| Formula | Space group | Case | Method | Remark | Result |
|---|---|---|---|---|---|
| Al₀.₅₆₂₅Ga₀.₄₃₇₅As₀.₀₆₂₅Sb₀.₉₃₇₅/In₀.₆₂₅Al₀.₃₇₅As₀.₆₈₇₅Sb₀.₃₁₂₅ heterostructure (substrate: GaSb(001)) | - | - | ML-HSE06 with spin–orbit coupling | this method failed a lab check | conduction band offset of In₀.₆₂₅Al₀.₃₇₅As₀.₆₈₇₅Sb₀.₃₁₂₅ with respect to Al₀.₅₆₂₅Ga₀.₄₃₇₅As₀.₀₆₂₅Sb₀.₉₃₇₅ -0.77 eV |
| As₃Bi₃DyO₁₃Pb | P2₁/c | - | ML-r²SCAN | - | modulus of rigidity 32.8 GPa |
| Co₀.₄₅Nb₀.₁₉Si₀.₂₁B₀.₁₅ glass | - | - | ML-r²SCAN | a learned potential made the glass | dens. 7.52 g/cc |
| Ca₂O₆RuSc | C2/m | - | ML-r2SCAN+rVV10 | - | conduction-band effective mass 0.80 m0 |
| AgH₃HfZr (100) | P4/nmm | - | ML-r²SCAN | - | WF 3.86 eV |
| Ge₅Se₁₂Si₅ | I4/mmm | - | ML-r2SCAN+rVV10 | - | ωp 1.56 eV |
| Cu₅Ni₂Zr₂ | C2/m | - | ML-HSE06 | - | estimated E_gap 0.00 eV |
| BiOBr monolayer/VSe₂ | - | - | ML-r2SCAN+rVV10 | - | rigid work of separation 0.24 J m-2 |
| amorphous Zr₀.₅₂La₀.₃₆P₀.₁₂O₁.₈₈ | - | - | ML-r2SCAN+rVV10 | a learned potential made the glass | dens. 5.45 g/cc |
| Au₃CuRh | Cmcm | - | ML-r²SCAN | - | modulus of rigidity 36.8 GPa |
| β-In0.5Ga1.5O3/β-Al0.75In0.5Ga0.75O3 on β-Al0.25Ga1.75O3(010) | - | - | an ML model of a dielectric-dependent hybrid with spin–orbit coupling | this method failed a lab check | conduction band offset of β-Al₀.₇₅In₀.₅Ga₀.₇₅O₃ with respect to β-In₀.₅Ga₁.₅O₃ 0.47 eV |
| amorphous Si0.7Hf0.3O2 on monolayer MoS2 | - | - | ML-r2SCAN with hybrid band edges | a learned potential made the glass; this method failed a lab check | electron injection barrier 2.81 eV |
| amorphous Sb33Pb9Te58 | - | - | ML-r2SCAN+rVV10 | a learned potential made the glass | energy of formation from the elements -0.04 eV atom⁻¹ |
| a-Sc₀.₈Ga₀.₂O₁.₂₉P₀.₁₄/MoTe₂ monolayer | - | - | ML-r2SCAN with hybrid band edges | a learned potential made the glass; this method failed a lab check | electron injection barrier 2.14 eV |
| amorphous Ge38Sn5Se30Te27 | - | - | ML-r2SCAN+D3 | a learned potential made the glass | estimated band gap (tail states excluded) 1.19 eV |
| Cd (0001)/PbO (001) interface | - | - | ML-r2SCAN+rVV10 with HSE06 band edges | - | barrier height ΦBn 0.77 eV |
| rhombohedral NiTiO₃ (0001) covered by hexagonal MoN (112̄0) | - | - | ML-r2SCAN+rVV10 with HSE06 band edges | this method failed a lab check | barrier height ΦBn 0.89 eV |
| Ta₀.₄₆Ti₀.₂₃B₀.₃₁ glass | - | - | ML-r²SCAN | a learned potential made the glass | energy of formation from the elements -0.23 eV atom⁻¹ |
| Tl7V24GaN48 | Pnma | - | ML-r²SCAN | - | estimated E_gap 0.61 eV |
| Ga₃InP₄ | P4̄3m | P on the Ga site, at the chemical potential limit most favorable to the defect | ML-r2SCAN+rVV10 with HSE06 band edges | further charges may be stable | defect formation energy E^f for a mid-gap Fermi level 1.92 eV |
| La₂MoO₆ | C2/c | - | ML-r²SCAN | - | ε∞ 4.40 |
| C₂TaW₂ | R3̄m | - | ML-r²SCAN | - | ωp 6.13 eV |
| O₆P₂Pb | P3̄1m | - | ML-r²SCAN | - | conduction-band effective mass 0.63 m0 |
| Ba₂NiO₈P₂ (201̄) | C2/m | from the bulk band edges | ML-HSE06 | - | ionization energy 5.70 eV |